compound & symmetry & case & method & remark & result \\
\hline
Y2AlZn2 & C2/m & - & ML-r2SCAN meta-GGA & - & reflectance at 650 nm 56.5 % \\
Ca2NiMgN2 & Pmmm & - & ML-r2SCAN meta-GGA & - & ΘCW -49 K \\
Ti6V2Re & P-1 & - & ML-r2SCAN meta-GGA & - & C33 196 GPa \\
NdVO4 & I41/a & - & ML-r2SCAN+SOC & - & magnitude of the valence-band spin splitting 0.00 meV \\
Zn10Te15S6 & R-3c & substitutional F impurity at the Te site, at the chemical potential limit most favorable to the defect & ML-r2SCAN+rVV10 with HSE06 band edges & further charges may be stable & E_f(q = +1, EF = E_VBM) 0.66 eV \\
Rb3LiPbO4 & Cc & - & ML-r2SCAN meta-GGA & - & elastic modulus (E) 36.5 GPa \\
Zr5MnSb2 & I4/mcm & - & ML-r2SCAN meta-GGA & - & current spin polarization 14 % \\
LuRh4Ge2 & P42/mnm & - & ML-r2SCAN meta-GGA & - & ΘD 310 K \\
ScNiB2 & Pnma & - & ML-r2SCAN meta-GGA & - & reflectance at 650 nm 53.8 % \\
Ca(111) deposited on ZrO2-terminated BaZrO3(001) & - & - & ML-r2SCAN+rVV10 & this method failed a lab check & angle of contact 2 deg \\
ZnMoTeO6 & P21212 & - & ML-r2SCAN+U+rVV10 and HSE06 & - & maximum energy harvesting figure of merit 0.56 GPa \\
CuGa6AsS5 & P31m & - & ML-r2SCAN meta-GGA & - & estimated bandgap volume deformation potential αV -2.28 eV \\
C28H32Br2CuN8O2 & P-1 & - & ML-r2SCAN+rVV10 & - & bulk modulus under hydrostatic loading 13 GPa \\
ThMn4Al8 & I4/mmm & - & ML-r2SCAN meta-GGA & - & energy of formation including the spin-orbit interaction -0.35 eV atom⁻¹ \\
CaGa2F8 & C2/c & - & ML-r2SCAN meta-GGA & - & slope of Eg versus pressure 40 meV/GPa \\
Mg4NiPt5 & P4/mmm & - & ML-r2SCAN meta-GGA & - & σ_abs/V for a small spherical nanoparticle in water at λ = 700–1350 nm 4.52 μm²/μm³ \\